Machine-learned estimates follow: all values approximate what the named method would give, and none is a calculation or measurement. Some random noise has been added.

Method: ML-estimated r2SCAN meta-GGA; property: bulk-to-interface segregation energy; structure: the Zn-on-Si substitution at an interface site in the Ta₃Au/Si (110) stack (remark: an idealized interface); value: -3.03 eV.
The entry for a film of Cu (111) on Ni₂Si (210) with C at 4.8 atoms per nm² at the interface (remark: this method has passed no lab check, and failed one on pairs that react) records the ML-estimated r²SCAN+rVV10 impurity-modified work of separation as 3.2 J/m2.
At the ML-estimated HSE06 hybrid DFT level, the neutral-interstitial binding energy for the complex formed when Hf at an interstitial site joins the SbV cluster in elemental silicon is 3.0 eV.
For interstitial W located at the Si (001)/Er boundary (remark: an idealized interface), the segregation energy per atom (most stable interface position minus a position inside the semiconductor) at the ML-estimated r2SCAN meta-GGA level of theory is -2.3 eV.
[ML-estimated r2SCAN meta-GGA] The segregation energy for N on a host lattice site where Cu (fcc) meets Si (111) (remark: an idealized interface) is -1.6 eV.
If you need the binding energy for neutral pair from neutral constituents (energy cost of separating the pair) for the (Cl_O + V_O) complex in hexagonal lanthanum oxide (P-3m1), ML-estimated HSE06 hybrid DFT gives 0.3 eV.
The table lists the ML-estimated HSE06 hybrid DFT pair binding energy (neutral defects, isolated defects minus complex) for a carbon substitutional next to a chromium substitutional (CGe–CrGe) in α-Ge as 1.3 eV.
In this work, the best-site segregation energy for one Ti atom in an interstitial position at the SiGe (110) face beneath a layer of NbGe₂ (CrSi2 type) (remark: an idealized interface) at the ML-estimated r2SCAN meta-GGA level is -2.3 eV.
ML-estimated HSE06 hybrid DFT predicts the pairing energy (neutral pair from neutral constituents, positive = bound) for the Cr–S complex ($\mathrm{Cr_{i}}$–$\mathrm{S_{i}}$) in zinc-blende GeSi (ordered arrangement of the alloy atoms) to be about 0.99 eV.
When a pair made of a barium substitutional on silicon and a lithium substitutional on germanium in zincblende SiGe (an ordered alloy) is treated with ML-estimated HSE06 hybrid DFT, the binding energy (positive if they attract) (between neutral defects) is 3.1 eV.
The table lists the ML-estimated r2SCAN meta-GGA bulk-to-interface segregation energy for Mn at an interstitial site at the interface between amorphous Ho₂Si₂O₇ and Si (001) (remark: an idealized interface; a learned potential made the glass) as 0.0 eV.
We consider Se on O's site next to interstitial Mn in monoclinic HfO2 (P21/c), for which the ML-estimated HSE06 hybrid DFT pairing energy for neutral defects (positive if bound) is 0.1 eV.
